Calculated results with some random noise added

Calculations on Na interstitial migration in GeO2 (germanium oxide) [P3_121, trigonal] (α-quartz, q = +1) with approximate HSE (remark: 1 of the search's elastic bands or relaxations gave no result, which could hide a lower path) yield a migration barrier (along [0 0 1]) of 0.15 eV.